crystal & symmetry & system & method & remark & result \\
\hline
I4/mmm MoSi2(101) on P21/c HfO2(10-1), fit 2 & - & - & ML-r2SCAN+rVV10 with HSE06 band edges & this method failed a lab check & n-type Schottky barrier height 1.79 eV \\
amorphous Si89Mg11 oxynitride with 22% N & - & - & ML-r2SCAN meta-GGA & a learned potential made the glass & ΔEf -2.42 eV atom⁻¹ \\
scandium monogermanide (001)/iron diphosphide (101) interface & - & - & ML-r2SCAN+rVV10 with HSE06 band edges & this method failed a lab check & n-type Schottky barrier height 0.67 eV \\
InRu/a-HfSiO4 stack & - & - & ML-r2SCAN meta-GGA & a learned potential made the glass & unrelaxed Wad 0.29 J/m^2 \\
Ga3O4 & P-31m & - & ML-DFT (PBEsol) & - & predicted electronic band gap 1.58 eV \\
V6Mn5Ru & #71 & - & ML-r2SCAN meta-GGA & - & enthalpy of formation -0.24 eV atom⁻¹ \\
Zn2Ge5N8 & #11 & - & ML-DFT (PBEsol) & - & enthalpy of formation -0.13 eV atom⁻¹ \\
Ca3Fe4Ba6O24 & #2 & - & ML-HSE06 hybrid DFT & - & predicted electronic band gap 1.45 eV \\
Ti3Be on amorphous SiO2 & - & - & ML-r2SCAN meta-GGA & a learned potential made the glass & unrelaxed Wad 3.33 J/m^2 \\
Sc2ZrSi9 & R-3m & - & ML-r2SCAN meta-GGA & - & enthalpy of formation -0.29 eV atom⁻¹ \\
Se in Au at 650 K & - & - & ML-r2SCAN meta-GGA & - & free energy of solute segregation to grain boundaries -0.47 eV \\
Ca5Sb3 on SiGe(001) & - & - & ML-r2SCAN with HSE06 band edges & this method failed a lab check & n-type Schottky barrier height 0.43 eV \\
Ti2FeRe & Fm-3m & (331) surface & ML-DFT (PBEsol) & - & specific surface energy 3.14 J/m^2 \\
non-crystalline As30Se17S53 (at.%) & - & - & ML-r2SCAN with HSE06's shift & a learned potential made the glass; this method failed a lab check & predicted Eg (Tauc) 1.94 eV \\
a-Al2O3-SiO2-SrO (33.3 mol% SiO2 and 21.7 mol% SrO, balance Al2O3) & - & - & ML-r2SCAN meta-GGA & a learned potential made the glass & ε(0) 7.8 \\
Li2CaCu2N2 & #141 & - & ML-r2SCAN meta-GGA & - & effective mass of holes 1.10 mₑ \\